Machine-learning estimates, not calculations

Ru (10-11) (P6_3/mmc) on LaVO4 (010) (P2_1/c) was studied in ML-predicted r2SCAN+rVV10 (remark: this method failed a lab check: work of separation), where its ideal work of separation (W_sep) equals 1.21 J/m2. Fm-3m Pt(110) on R-3m RbTmS2(10-14) was studied in ML-predicted r2SCAN+rVV10 (remark: this method failed a lab check: work of separation), where its ideal work of separation (W_sep) equals 1.73 J/m2.